Compound; Method; Result
titanium carbide (100) deposited on tantalum monoboride (111), coincidence cell 2; ML-r2SCAN+rVV10; Φ(TiC) − Φ(TaB) 0.17 eV
P-6m2 ZrTe(10-11) on I4/mcm Mo5Si3(101), fit 2; ML-r2SCAN+rVV10; Φ(ZrTe) − Φ(Mo5Si3) -1.20 eV
P4/mmm CoPt(001) on Pm-3m ThRh3(100), fit 2; ML-r2SCAN+rVV10; Φ(CoPt) − Φ(ThRh3) -0.03 eV
ditungsten carbide (101) deposited on body-centered cubic tungsten(110); ML-r2SCAN+rVV10; Φ(W2C) − Φ(W) -0.62 eV
body-centered cubic tungsten(100) deposited on scandium arsenide (100); ML-r2SCAN+rVV10; Φ(W) − Φ(ScAs) 0.06 eV
Fd-3m YNi2(100) on P4/mbm Hf3Si2(110); ML-r2SCAN+rVV10; Φ(YNi2) − Φ(Hf3Si2) -0.38 eV
P63/mmc Ta4AlC3(0001) on I4/mmm NbGa3(101); ML-r2SCAN+rVV10; Φ(Ta4AlC3) − Φ(NbGa3) 0.35 eV
I4/mmm MoSi2(110) on P63/mmc Ti2InN(0001); ML-r2SCAN+rVV10; Φ(MoSi2) − Φ(Ti2InN) -0.59 eV
platinum(111) deposited on terbium arsenide (100); ML-r2SCAN+rVV10; Φ(Pt) − Φ(TbAs) 1.84 eV
P63/mmc Ru2B3(10-11) on I41md TaAs(001); ML-r2SCAN+rVV10; Φ(Ru2B3) − Φ(TaAs) 0.59 eV
zirconium nitride (100) deposited on rhodium(111); ML-r2SCAN+rVV10; Φ(ZrN) − Φ(Rh) -3.10 eV
Pd3Sn(111) deposited on ditungsten carbide (111); ML-r2SCAN+rVV10; Φ(Pd3Sn) − Φ(W2C) 0.44 eV